Surrogate-model predictions for known or invented materials.

ML-r2SCAN meta-GGA predicts that cubic Tm-Ir compound TmIr3 [Pm-3m, cubic] has a max. phonon frequency of 183 cm-1.

ML-r2SCAN meta-GGA predicts that monoclinic strontium gallium molybdenum oxide Sr3Ga2MoO9 [P2_1/c, monoclinic] has a max. phonon frequency of 863 cm-1.

ML-r2SCAN+rVV10 gives monoclinic NaSbF4 [P2_1/c, monoclinic] a max. phonon frequency of 580 cm-1.

ML-r2SCAN+rVV10 predicts that monoclinic strontium hafnium sulfide Sr2Hf3S8 [C2/m, monoclinic] has a max. phonon frequency of 364 cm-1.

ML-r2SCAN+rVV10 gives ZrH4Pd3Cl4 [P321] a max. phonon frequency of 2057 cm-1.

ML-r2SCAN meta-GGA predicts that triclinic SrMg4FeSb2CN [P1, triclinic] has a max. phonon frequency of 796 cm-1.

ML-r2SCAN meta-GGA gives Ca2Ti3O8 [P4332] a max. phonon frequency of 778 cm-1.

ML-r2SCAN meta-GGA predicts that orthorhombic RhS(SH) [Pmn2_1, orthorhombic] has a max. phonon frequency of 2089 cm-1.

ML-r2SCAN+rVV10 gives KCoU2S4 [Cmcm] a max. phonon frequency of 338 cm-1.

ML-r2SCAN meta-GGA gives monoclinic Cr2SiSe3 [Cc, monoclinic] a max. phonon frequency of 414 cm-1.

ML-r2SCAN+U gives triclinic Ca2NiTe4O10Br2 [P-1, triclinic] a max. phonon frequency of 794 cm-1.

ML-r2SCAN meta-GGA gives triclinic CsC4Se3N2H4I [P-1, triclinic] a max. phonon frequency of 3344 cm-1.

ML-r2SCAN meta-GGA predicts that orthorhombic calcium zinc sulfide CaZn2S3 [Immm, orthorhombic] has a max. phonon frequency of 362 cm-1.

ML-r2SCAN meta-GGA gives triclinic MgZrAgBiSeO4 [P-1, triclinic] a max. phonon frequency of 681 cm-1.

ML-r2SCAN meta-GGA predicts that rhombohedral thallium lead magnesium oxide Tl2PbMgO6 [R3, rhombohedral] has a max. phonon frequency of 584 cm-1.

ML-r2SCAN meta-GGA gives orthorhombic Ba2Ga12GeO20 [Pbcm, orthorhombic] a max. phonon frequency of 846 cm-1.

ML-r2SCAN meta-GGA predicts that orthorhombic Au-Sm-In compound Au2SmIn [Fmm2, orthorhombic] has a max. phonon frequency of 143 cm-1.

ML-r2SCAN meta-GGA gives cubic hafnium germanide HfGe [P2_13, cubic] a max. phonon frequency of 231 cm-1.

ML-r2SCAN+U predicts that monoclinic V(BF4)2 [C2/c, monoclinic] has a max. phonon frequency of 1260 cm-1.

ML-r2SCAN meta-GGA gives hexagonal Mg-Rh-Ga compound MgRh3Ga2 [P6/mmm, hexagonal] a max. phonon frequency of 312 cm-1.

ML-r2SCAN+rVV10 gives Cs3Eu2Sn2Se7 [I4] a max. phonon frequency of 210 cm-1.

ML-r2SCAN meta-GGA gives rhombohedral NaHf2(PO4)3 [R-3c, rhombohedral] a max. phonon frequency of 1259 cm-1.

ML-r2SCAN+U predicts that CsRbSrCo3F12 [P3] has a max. phonon frequency of 594 cm-1.

ML-r2SCAN+U predicts that Mg3Fe2O7 [Cmc21] has a max. phonon frequency of 703 cm-1.

ML-r2SCAN+rVV10 predicts that triclinic C18H16TeN5S4 [P-1, triclinic] has a max. phonon frequency of 3241 cm-1.

ML-r2SCAN meta-GGA gives monoclinic La4N2Se3 [C2/m, monoclinic] a max. phonon frequency of 588 cm-1.

ML-r2SCAN meta-GGA predicts that rhombohedral CaB9S [R-3m, rhombohedral] has a max. phonon frequency of 1120 cm-1.

ML-r2SCAN+rVV10 gives monoclinic strontium manganese phosphide SrMn2P2 [P2_1, monoclinic] a max. phonon frequency of 354 cm-1.

ML-r2SCAN+U gives rhombohedral BaCa7MnTi7O24 [R3m, rhombohedral] a max. phonon frequency of 859 cm-1.

ML-r2SCAN meta-GGA gives CsNaTiO3 [Cmcm] a max. phonon frequency of 824 cm-1.

ML-r2SCAN meta-GGA predicts that FeIr4 [I4/m] has a max. phonon frequency of 227 cm-1.

ML-r2SCAN+rVV10 predicts that monoclinic La3Eu2Am9Os2Br24 [Cm, monoclinic] has a max. phonon frequency of 189 cm-1.